At the ML-HSE06 level, monoclinic ordered Mg0.8Cd0.2Se [P21, #4] shows a reflectance below the gap of 0.129. At the ML-HSE06 level, orthorhombic MgMnNiO4 [Cmmm, #65] shows a reflectance below the gap of 0.138. At the ML-r2SCAN and r2SCAN+rVV10 level, tetragonal Mg2PtS5Zn2 [I-4m2, #119] shows a reflectance below the gap of 0.181. According to ML-HSE06, monoclinic CsLaO2 [Pm, #6] has a reflectance below the gap of 0.093.